Estimates, from a fitted model

compound | ML-estimated total thermal conductivity [W/(cm K)]
Sn2Ge: 0.08
BaNaErS3 (C2/m): 0.018
AgLaTi2S6 (Pm-3m): 0.0062
Sr3CaTa2O9: 0.023
SbPb3Br2O5 (Cmcm): 0.009
Sm2Sc2Rh2O9: 0.030
Li2SeS3: 0.017
Zr6.22Mn0.73Te2O0.05: 0.053
neodymium pyrogermanate: 0.022
Rb2Ag3F5: 0.009
Sr(HO)2: 0.08
Cu0.68Ag0.3In0.92As0.08Te2: 0.013
SrGeAs2: 0.027
Cd2SnSe4: 0.014
Na2TiAgSF13: 0.0079
KCaC0.92N0.08O3I: 0.013